According to ML-DFT-r2SCAN, KTbSe2 [P41] has a bulk elastic modulus of 39 GPa.